Surrogate-model predictions for materials that may not exist (not first-principles results):

We ran ML-r2SCAN+rVV10 on C3H6NaFN4 (Pnma, orthorhombic) and found that its universal anisotropy factor AU is 1.44. We ran ML-DFT-r2SCAN on Sr3Al2Ge2 (Immm) and found that its universal anisotropy factor AU is 0.235.